A fitted model's guesses for materials that may not exist

With ML-DFT (r2SCAN), we obtain for SrCa2Mn2Zn5 (space group P63mc) a modulus of hydrostatic compression of 45 GPa.
With ML-DFT (r2SCAN), we obtain for intermetallic RbAg$_{3}$Al$_{2}$ (space group P6/mmm, #191) a modulus of hydrostatic compression of 53 GPa.
Calculations on Sb11S18 (space group P1) with ML-r²SCAN+rVV10 yield a modulus of hydrostatic compression of 20 GPa.
With ML-DFT (r2SCAN), we obtain for La$_{2}$Ni$_{4}$GeAs$_{3}$ (space group P$\bar{4}$m2, #115) a modulus of hydrostatic compression of 124 GPa.
Calculations on the calcium gallium germanide Ca$_{3}$Ga$_{2}$Ge$_{2}$ (space group Immm, #71) with ML-DFT (r2SCAN) yield a modulus of hydrostatic compression of 52 GPa.
With ML-DFT (r2SCAN), we obtain for the magnesium palladium boride Mg$_{2}$Pd$_{8}$B (space group P4/mmm, #123) a modulus of hydrostatic compression of 153 GPa.
With ML-DFT (r2SCAN), we obtain for the titanium manganese antimonide TiMnSb$_{2}$ (space group P$\bar{3}$m1, #164) a modulus of hydrostatic compression of 69 GPa.
With ML-DFT (r2SCAN), we obtain for In$_{7}$Si$_{16}$AgIr$_{24}$ (space group P$\bar{4}$m2, #115) a modulus of hydrostatic compression of 217 GPa.
With ML-r²SCAN+rVV10, we obtain for the lanthanum cobalt nitride La$_{3}$CoN (space group Cmcm, #63) a modulus of hydrostatic compression of 50 GPa.
With ML-r²SCAN+U, we obtain for ordered K$_{0.5}$Na$_{1.5}$TlAg$_{3}$F$_{12}$ (space group I4$_{1}$22, #98) a modulus of hydrostatic compression of 47 GPa.
Calculations on FeTi5(PS4)6 (space group P1) with ML-r²SCAN+U yield a modulus of hydrostatic compression of 24 GPa.
With ML-r²SCAN+rVV10, we obtain for AcSc3S6 (space group P21/m) a modulus of hydrostatic compression of 80 GPa.
With ML-DFT (r2SCAN), we obtain for BaHgAs$_{2}$S$_{7}$ (space group P$\bar{1}$, #2) a modulus of hydrostatic compression of 22 GPa.
Calculations on the tin manganese selenide SnMnSe$_{4}$ (space group P2$_{1}$/c, #14) with ML-DFT (r2SCAN) yield a modulus of hydrostatic compression of 40 GPa.
Calculations on the plutonium iridium oxide Pu$_{3}$IrO$_{6}$ (space group R$\bar{3}$, #148) with ML-DFT (r2SCAN) yield a modulus of hydrostatic compression of 145 GPa.
Calculations on intermetallic La$_{6}$Ni$_{2}$Ga (space group Immm, #71) with ML-DFT (r2SCAN) yield a modulus of hydrostatic compression of 39 GPa.
With ML-DFT (r2SCAN), we obtain for Nd2MgPd6CO9 (space group C2/m) a modulus of hydrostatic compression of 151 GPa.
Calculations on the lanthanum molybdenum oxide LaMo$_{2}$O$_{6}$ (space group Pc, #7) with ML-r²SCAN+U yield a modulus of hydrostatic compression of 146 GPa.
With ML-r²SCAN+U+rVV10, we obtain for HgS$_{2}$O$_{6}$Br$_{2}$ (space group P$\bar{3}$, #147) a modulus of hydrostatic compression of 16 GPa.
Calculations on Li$_{2}$CuO$_{2}$ (lithium cuprate) (space group Immm, #71) with ML-r²SCAN+U yield a modulus of hydrostatic compression of 93 GPa.
Calculations on ScAu4Ag2In (space group R-3m) with ML-DFT (r2SCAN) yield a modulus of hydrostatic compression of 114 GPa.
Calculations on the thulium rhodium phosphide TmRhP (space group Imm2, #44) with ML-DFT (r2SCAN) yield a modulus of hydrostatic compression of 152 GPa.
Calculations on intermetallic HfTa$_{4}$Nb$_{3}$ (space group P4/mmm, #123) with ML-DFT (r2SCAN) yield a modulus of hydrostatic compression of 175 GPa.
Calculations on intermetallic RhCuPd$_{6}$ (space group R$\bar{3}$, #148) with ML-DFT (r2SCAN) yield a modulus of hydrostatic compression of 182 GPa.
Calculations on MgAs$_{2}$Te (space group P4/mmm, #123) with ML-r²SCAN+rVV10 yield a modulus of hydrostatic compression of 64 GPa.
With ML-DFT (r2SCAN), we obtain for the rhodium antimonide Rh$_{7}$Sb (space group Fm$\bar{3}$m, #225) a modulus of hydrostatic compression of 254 GPa.
Calculations on Cr$_{2}$IrPt$_{9}$Se$_{5}$O$_{8}$ (space group P4/mmm, #123) with ML-r²SCAN+rVV10 yield a modulus of hydrostatic compression of 159 GPa.
With ML-DFT (r2SCAN), we obtain for ordered In$_{1.5}$Ga$_{1.5}$FeRh$_{4}$ (space group P4/mmm, #123) a modulus of hydrostatic compression of 196 GPa.
With ML-DFT (r2SCAN), we obtain for the potassium copper scandium selenide KCu$_{2}$Sc$_{3}$Se$_{6}$ (space group C2/m, #12) a modulus of hydrostatic compression of 51 GPa.
With ML-DFT (r2SCAN), we obtain for the silver palladium aluminum fluoride Ag$_{2}$PdAlF$_{6}$ (space group P$\bar{1}$, #2) a modulus of hydrostatic compression of 70 GPa.
With ML-r²SCAN+rVV10, we obtain for HgSi$_{3}$BiP (space group P2$_{1}$/m, #11) a modulus of hydrostatic compression of 32 GPa.
With ML-DFT (r2SCAN), we obtain for intermetallic TiRu$_{7}$ (space group R$\bar{3}$m, #166) a modulus of hydrostatic compression of 302 GPa.